At the ML-HSE06 level, RhMoLaCa$_{6}$O$_{12}$ (No. 2) shows a predicted band gap of 2.26 eV.